Machine-learning estimates, not calculations

crystal & symmetry & system & theory & result \\
\hline
c-Si & - & O_Si-P_Si pair & ML-predicted HSE06 & energy lowering upon pairing, O_Si(-1) + P_Si(+1) → O_Si–P_Si(0) 1.63 eV \\
zinc-blende GaAs & - & substitutional Te on the As sublattice beside Ta at a Ga site & estimated HSE06 & binding energy associated with Ta_Ga(+1) + Te_As(+1) → Ta_Ga–Te_As(+2) -0.24 eV \\
periclase (MgO) & - & B on Mg's site next to interstitial Cu & surrogate HSE06 & binding energy when E_F lies at the conduction band's bottom 2.82 eV \\
α-Al2O3 & - & Li_Al-Ti_Al complex & ML-HSE06 & defect-pair binding energy for Li_Al(-2) + Ti_Al(0) → Li_Al–Ti_Al(-2) 0.21 eV \\
beta-Ga2O3 & C2/m & In on Ga's site next to interstitial Cu & surrogate HSE06 & binding energy at E_F = mid-gap 0.04 eV \\
wurtzite AlN & - & oxygen replacing a nitrogen atom beside boron substituting for aluminum & ML-HSE06 & binding energy of the -1 complex 0.9 eV \\
tetragonal SrTiO3 & I4/mcm & Zn on Ti's site next to interstitial F & ML-predicted HSE06 & binding energy (positive if they attract) (between neutral defects) 0.71 eV \\
alpha-GaN & - & Al on Ga's site next to Mo on Ga's site & estimated HSE06 & charge-conserving binding energy for Al_Ga(0) + Mo_Ga(+2) → Al_Ga–Mo_Ga(+2) -0.05 eV \\
bixbyite In2O3 & - & nearest-neighbor pair of a W_In substitution and Ni replacing an In atom & ML-predicted HSE06 & pair binding energy for a Fermi level at the conduction band's bottom 1.24 eV \\
InGaZnO4 & P2/m & Mn substituting for In and the Hf_Ga substitutional defect side by side, an ordered alloy & ML-predicted HSE06 & defect-pair binding energy for Hf_Ga(+1) + Mn_In(0) → Hf_Ga–Mn_In(+1) 0.16 eV \\
α-quartz GeO2 & - & nearest-neighbor pair of a N interstitial and a C atom occupying an O site & estimated HSE06 & binding energy (positive if they attract) (C_O(+2) + N_i(+1) → C_O–N_i(+3)) 2.18 eV \\
zinc-blende InP & - & complex of substitutional W on the In site and Sc at a site normally held by In at nearest-neighbour separation & surrogate HSE06 & binding energy of the neutral pair 0.05 eV \\
α-quartz SiO2 & - & complex of a hafnium atom occupying a silicon site and zinc on the silicon site & ML-estimated HSE06 & fixed-charge binding energy (q = -1) 0.42 eV \\
monoclinic HfO2 & - & Cu_i-Na_i complex & estimated HSE06 & Fermi-level-dependent binding energy at the host's own trapped hole's level -0.42 eV \\
diamond-cubic Ge & Fd-3m & Mg_Ge substitutional defect paired with the Zn_Ge substitutional defect at nearest-neighbour distance & surrogate HSE06 & binding energy for all-neutral constituents -0.1 eV \\
B3 AlAs & - & 1NN complex of P occupying one As site with the B-on-Al substitution & estimated HSE06 & binding energy when E_F lies at mid-gap -0.05 eV \\